These calculated values have been blurred a little, so none is exact

approximate r2SCAN run on NiSi, C on interstitial sites, orthorhombic finished: migration energy (along [1 0 0]) = 0.71 eV